Q: What does ML-HSE06 with spin-orbit coupling where it matters, averaged at 300 K, over all directions give for AgMgInSe3 [Cm]?
A: The mean hole mass in HSE06 is 0.7 mₑ.

Task: estimate the ML-DFT-r2SCAN result for Pb3Lu2WO9 [P-3m1].
Answer: hole mass 1.2 m_e

Q: What does ML-r²SCAN+rVV10 give for K8Mg3ZnO8 [P1]?
A: The hole mass is 16 m_e.

Q: What does ML-r²SCAN+rVV10 give for C11H10ClNO2S [P-1]?
A: The hole mass is 9 m_e.

Q: What does ML-r²SCAN+rVV10 give for Rb5KCl6 [C2/m]?
A: The hole mass is 5 m_e.

Task: estimate the ML-DFT-r2SCAN result for Al3Ge3AsWO16 [Pc].
Answer: hole mass 2.4 m_e

Q: What does ML-DFT-r2SCAN give for Tl2Ba3(SO4)4 [P21/c]?
A: The hole mass is 11 m_e.

Task: estimate the ML-r²SCAN+rVV10 result for Fr2Tm2H4Br2O5 [P-1].
Answer: hole mass 4 m_e

Q: What does ML-r²SCAN+rVV10 give for C24H20Br2Ga4O10 [P-1]?
A: The hole mass is 11 m_e.

Q: What does ML-r²SCAN+rVV10 give for Cs3K12CuAg2Br18 [P3m1]?
A: The hole mass is 20 m_e.

Task: estimate the ML-r²SCAN+rVV10 result for C8H5ClN4 [Cc].
Answer: hole mass 7 m_e

Q: What does ML-DFT-r2SCAN give for SrCa2P2 [P-3m1]?
A: The hole mass is 1.3 m_e.

Task: estimate the ML-DFT-r2SCAN result for NaLaSb4O12 [I4/mmm].
Answer: hole mass 3 m_e

Task: estimate the ML-r²SCAN+U result for BaCu2O4 [C2/m].
Answer: hole mass 3.0 m_e

Q: What does ML-r²SCAN+rVV10 give for In2SbTe2 [C2/m]?
A: The hole mass is 0.4 m_e.

Task: estimate the ML-r²SCAN+rVV10 result for Ca5YWO5NF6 [P1].
Answer: hole mass 8 m_e

Task: estimate the ML-r²SCAN, averaged at 300 K, over all directions result for β-ZrMo2O8.
Answer: mean hole mass 4 mₑ

Task: estimate the ML-r²SCAN+rVV10 result for TlHgCl [P4/nmm].
Answer: hole mass 0.4 m_e

Task: estimate the ML-DFT-r2SCAN result for Cs2TlMg2F7 [I4/mmm].
Answer: hole mass 2.5 m_e

Q: What does ML-r²SCAN+rVV10 give for BaMgSnSe4 [R-3]?
A: The hole mass is 1.3 m_e.

Task: estimate the ML-r²SCAN+U result for Fr4Mn7V4F24 [Ama2].
Answer: hole mass 29 m_e

Q: What does ML-r²SCAN+rVV10 give for RhAsSe [P21]?
A: The hole mass is 0.4 m_e.

Task: estimate the ML-r²SCAN+rVV10 result for CsPt2Se3 [R-3m].
Answer: hole mass 1.6 m_e

Task: estimate the ML-DFT-r2SCAN result for CrPbF5 [Immm].
Answer: hole mass 5 m_e

Q: What does ML-r²SCAN+U+rVV10 give for Ga7Ti8AsF48 [P-1]?
A: The hole mass is 17 m_e.

Task: estimate the ML-r²SCAN+U+rVV10 result for CsLiMnCl6 [P312].
Answer: hole mass 9 m_e

Task: estimate the ML-DFT-r2SCAN result for MgZnSn2As4 [I-4].
Answer: hole mass 0.4 m_e

Q: What does ML-r²SCAN+U give for AgSnFeF6 [P-31c]?
A: The hole mass is 2.4 m_e.

Q: What does ML-DFT-r2SCAN give for ZnO3 [Pnma]?
A: The hole mass is 2.0 m_e.

Task: estimate the ML-r²SCAN+U result for LiMgCr(PO4)2 [Cm].
Answer: hole mass 8 m_e

Task: estimate the ML-DFT-r2SCAN result for Fe3Si12Sb14P2 [P1].
Answer: hole mass 1.1 m_e

Q: What does ML-r²SCAN+U give for CdCoP2O7 [P321]?
A: The hole mass is 11 m_e.